Q: What does ML-BEEF-vdW, on RPBE's structures give for the Nb₁₂As₁₃(11-20) surface (space group #176)?
A: The BEEF-vdW hydrogen adsorption energy E_ads is -0.6 eV.

Q: What does ML-r2SCAN with HSE06 band edges give for La at an interstitial site in Ga₅Sc₃O₁₂ (space group #230) (in the growth regime where the defect forms most readily) (remark: further charges may be stable)?
A: The E_form (E_F at midgap) is 5.0 eV.

Task: estimate the ML model of the study of adsorption in HSE06 (starting from r2SCAN's structures) result for the WRh(010) surface (space group #65).
Answer: adsorption energy E_ads of O at the HSE06 level -0.8 eV

Task: estimate the ML-HSE06 result for the SnZnP₂(102) surface (space group #122) (from the bulk band edges).
Answer: ionization energy 5.5 eV

Q: What does ML-r²SCAN give for Zr3Cr2Si3 (space group Cmcm)?
A: The intraband plasma frequency is 2.0 eV.

Task: estimate the ML model of a dielectric-dependent hybrid with spin–orbit coupling result for the β-AlGa₀.₅In₀.₅O₃/β-Al₀.₂₅In₀.₅Ga₁.₂₅O₃ heterojunction on β-Ga₂O₃(010) (remark: this method failed a lab check).
Answer: electron barrier from β-AlIn₀.₅Ga₀.₅O₃ into β-Al₀.₂₅In₀.₅Ga₁.₂₅O₃ -0.3 eV

Task: estimate the ML-r2SCAN with hybrid band edges result for a-In₀.₆Al₀.₄O₁.₅/Si (remark: a learned potential made the glass; this method failed a lab check).
Answer: ΔE_c (In₀.₆Al₀.₄O₁.₅ relative to Si) -0.8 eV

Q: What does ML-r2SCAN+rVV10 with HSE06 band edges give for the defect chalcopyrite ZnIn₂Te₄ (100)/monoclinic InGa₃N₄ (010) [wurtzite (11-20)] interface?
A: The hole barrier from ZnIn₂Te₄ into InGa₃N₄ is 0.6 eV.